KRbNb₂V₄O₁₆ in P1̄ was studied in ML-r2SCAN, where its hole mass equals 9 m_e.
Cs₂Te₂Se in Cc was studied in ML-HSE06, where its predicted band gap equals 1.4 eV.
single-layer ZrS₃ in contact with Ir(111) was studied in ML-r2SCAN+rVV10, where its unrelaxed work of separation equals 2.0 J/m².
Within ML-r2SCAN, intermetallic ScZr₂Ru in P4mm is found to have a bulk modulus of 106 GPa.
A neutral Ag vacancy (V_{Ag}) in intermetallic Fr₄CuAgBi₂ in C2/m (μ_Ag at the Ag-rich limit) was studied in ML-r2SCAN+rVV10, where its formation energy equals 0.7 eV.
PH₁₆C₅NO₅ in P1̄ was studied in ML-r2SCAN, where its hole mass equals 20 m_e.
the yttrium platinum zirconium oxide Y₂PtZrO₆ in Cm was studied in ML-r2SCAN, where its shear modulus equals 63 GPa.
The (001) surface of lithium manganese sulfide Li₂MnS₃ in C2/m was studied in ML-r2SCAN+rVV10, where its ionization energy equals 4.5 eV.
amorphous Sr–Si–O–N (40.4 at.% Sr, 8.9 at.% Si, 36 at.% O and 14.7 at.% N) was studied in an ML model of a learned potential, where its density equals 4.2 g/cm³.
LaOCl(001) on an AgInS₂(110) substrate was studied in ML-r2SCAN+rVV10 with HSE06 band edges, where its valence offset (film less substrate) equals -1.9 eV.
Within ML-r2SCAN+rVV10, amorphous AlGeS (atomic ratio Al:Ge:S = 17:39:44) (remark: a learned potential made the glass) is found to have a formation energy of -0.5 eV/atom.
Ti(0001) on top of CoCr₂O₄(111) was studied in ML-r2SCAN+rVV10 (remark: this method failed a lab check), where its work of separation equals 3.9 J/m².
Within ML-r2SCAN+D3, amorphous AsSeS (atomic ratio As:Se:S = 18:39:43) (remark: a learned potential made the glass) is found to have a formation energy of 0.0 eV/atom.
Within ML-r2SCAN, Fe2P-type dinickel phosphide is found to have a predicted band gap of 0.0 eV.
Within ML-HSE06, LaYTeSb in R3m is found to have a predicted band gap of 0.0 eV.
Within ML-r2SCAN, Na2MnScSe4 in P2/m is found to have a predicted band gap of 0.0 eV.